Machine-learning estimates, not calculations

compound  space group  case  functional  remark  result
beta-Ga2O3  C2/m  Cu on Ga's site next to interstitial Na  ML-HSE06  -  binding energy (positive if they attract) (Cu_Ga(+1) + Na_i(+1) → Cu_Ga–Na_i(+2)) 0.01 eV
bixbyite In2O3  Ia-3  Li_i-Co_i complex  estimated HSE06  shallow levels aren't counted  transition level above valence band (+4/+3) 0.41 eV
HfO2  Pca21  C on O's site next to interstitial vanadium (V, which isn't a vacancy)  ML-estimated HSE06  -  binding energy (positive if they attract) (C_O(+4) + vanadium_i(+3) → C_O–vanadium_i(+7)) -1.19 eV
CdTe  -  indium diffusing interstitially, q=+3  ML-r2SCAN  -  migration barrier 1.01 eV
4H-SiC  -  Fe_i-Ge_Si complex  estimated HSE06  shallow levels aren't counted  transition level above valence band (+1/0) 2.06 eV
wurtzite BeO  P63mc  F_i-Zr_Be complex  ML-predicted HSE06  shallow levels aren't counted  transition level above valence band (+2/+1) 0.53 eV
2H-WSe2  -  Na_W-Ge_W complex  ML-estimated HSE06  -  binding energy (positive if they attract) (Ge_W(-1) + Na_W(-2) → Ge_W–Na_W(-3)) 0.03 eV
zinc-blende InP  F-43m  Ga on In's site next to Sc on In's site  ML-predicted HSE06  -  binding energy (positive if they attract) (between neutral defects) -0.02 eV
diamond-cubic Ge  Fd-3m  F on Ge's site next to a vacancy of Ge  ML-HSE06  shallow levels aren't counted  transition level above valence band (0/-1) 0.21 eV
tetragonal SnO  -  Y_Sn-Sr_Sn complex  surrogate HSE06  -  binding energy (positive if they attract) (Fermi level at mid-gap) -0.02 eV
cubic Y2O3  Ia-3  N on O's site next to interstitial Ni  estimated HSE06  -  binding energy (positive if they attract) (N_O(+2) + Ni_i(+1) → N_O–Ni_i(+3)) 0.21 eV
m-ZrO2  -  Cr_i-V_O complex  ML-predicted HSE06  -  binding energy (positive if they attract) (v_O(+2) + Cr_i(+1) → v_O–Cr_i(+3)) 0.22 eV